| Crystal | Space group | Theory | Remark | IP [eV] |
|---|---|---|---|---|
| (041)-oriented Tm2ZrO5 surface | Cmcm | ML-r²SCAN | 4f levels left out | 5.90 |
| (101)-oriented Sr4Au2BiSb surface | P4/mmm | ML-r2SCAN+rVV10 | - | 3.17 |